crystal & space group & system & functional & ionization potential (IP) [eV] \\
\hline
silver zinc vanadium oxide (Ag$_3$Zn$_2$VO$_6$) & C2/m & (001) surface plane & ML-r2SCAN & 4.56 \\
K2ReF6 & P-3m1 & (02-21) surface & ML-r2SCAN & 5.32 \\